Estimates, from a fitted model

# ML-estimated Debye temperature [K]; ML-estimated enthalpy of formation from the elements [eV/atom]; ML-estimated volume per atom [Å³]; ML-estimated bulk modulus [gigapascals]
ZnGeNi2 is 296 -0.33 12.00 155
YCu2Ge is 327 -0.52 16.71 98
Ru0.1Mn0.9B4 is 1027 -0.27 7.41 246
TbNi2Ge2C is 353 -0.51 14.25 140
LaNiAlN is 385 -1.00 15.94 121
NdMn2Ge2 is 337 -0.58 18.28 89
NGa2 is 402 -0.28 14.16 102
Sr3B2Ni2N3 is 364 -0.91 15.48 91
K2MoSO6 is 266 -1.97 16.43 23.4
Co23Ni6 is 453 -0.02 11.07 185
YRhSi5 is 468 -0.53 16.77 123
Ca2GaRh3 is 306 -0.62 17.97 119
SrSnF is 229 -2.33 24.3 43.8
GdGe2Se is 261 -0.97 21.9 76
ZrP1.3S0.7 is 444 -1.38 17.45 124
LiMnP is 406 -0.72 16.19 49.0
ZrHf2C3 is 598 -1.10 12.87 234
YSiPd (space group P63mc) is 324 -1.04 18.58 117
GdCoO3 is 463 -2.59 10.54 177
NdV0.6FeAs0.4O0.85 is 331 -1.66 15.74 117
CeNiBi is 228 -0.76 24.2 74
La3Ga0.2Ni2B1.8N2.9 is 324 -1.13 14.53 134
CdSnSb2 is 197 -0.05 33.9 47.9
K3VSe4 is 159 -1.14 31.2 17.7